Estimates for ideal, clean interfaces

cubic diiridium phosphide (100) on a hexagonal niobium gallium carbide (0001) substrate; surrogate r2SCAN+rVV10; work of separation (WoS) 6.6 J m⁻²
Pm-3m HoHg(111) on P-3m1 CaCd2Sb2(0001); surrogate r2SCAN+rVV10 (remark: this method failed a lab check: work of separation); work of separation (WoS) 1.7 J m⁻²
Fm-3m Cu(100) on F-43m LiZnN(110); surrogate r2SCAN+rVV10 (remark: this method failed a lab check: work of separation); work of separation (WoS) 2 J m⁻²
tetragonal copper indium diselenide (110) on a rhombohedral Ba2BiSbO6(11-20) substrate; surrogate r2SCAN+rVV10; work of separation (WoS) 0.6 J m⁻²
Pnma Ni2Ge(101) on I4/mmm Pa(110); surrogate r2SCAN+rVV10; work of separation (WoS) 4 J m⁻²
Fm-3m Th(111) on P-3m1 MgO2H2(0001); surrogate r2SCAN+rVV10 (remark: this method failed a lab check: work of separation); work of separation (WoS) 0.5 J m⁻²
P63/mmc NiSb(0001) on Fm-3m Co(100); surrogate r2SCAN+rVV10; work of separation (WoS) 3.5 J m⁻²
tungsten(110) [Im-3m] on a cubic Pd3Sn(100) substrate; surrogate r2SCAN+rVV10; work of separation (WoS) 4.7 J m⁻²
orthorhombic Ba5Sb4(100) on a cubic gallium arsenide (100) substrate; surrogate r2SCAN+rVV10; work of separation (WoS) 1 J m⁻²
Pnma SnSe(100) on P63/mmc YSF(0001); surrogate r2SCAN+rVV10; work of separation (WoS) 0.4 J m⁻²
tetragonal NbIr(100) on a hexagonal boron nitride (0001) substrate; surrogate r2SCAN+rVV10 (remark: this method failed a lab check: work of separation); work of separation (WoS) 0.9 J m⁻²
Pm-3m Pd3Sn(111) on P63/mmc Nb2GaC(0001); surrogate r2SCAN+rVV10; work of separation (WoS) 4.1 J m⁻²
R-3m CdCl2(0001) on P-3m1 Sm2O2S(0001); surrogate r2SCAN+rVV10; work of separation (WoS) 0.5 J m⁻²
tetragonal CoPt(101) on a rhombohedral RbTbSe2(11-20) substrate; surrogate r2SCAN+rVV10 (remark: this method failed a lab check: work of separation); work of separation (WoS) 1.5 J m⁻²
cubic cesium lead bromide (100) on a cubic magnesium selenide (100) substrate; surrogate r2SCAN+rVV10; work of separation (WoS) 0.4 J m⁻²
cubic iridium(100) on a cubic YIr2(111) substrate; surrogate r2SCAN+rVV10; work of separation (WoS) 4.9 J m⁻²